Machine-learning estimates, not calculations

| compound | theory | work of separation [J/m2] |
|---|---|---|
| P63/mmc Lu(10-11) on P6/mmm LaZn5(10-10) | ML-predicted r2SCAN+rVV10 | 2.79 |